Estimates from a network trained on simulations (not calculations)

We ran ML-r²SCAN+rVV10 with HSE06 band edges on an Ag dopant on a Cd site in cubic Cd7MgTe8 in #216 (at the chemical potential limit most favorable to the defect) (remark: further charges may be stable) and found that its ΔHf (EF = E_VBM + Eg/2) is 0.29 eV.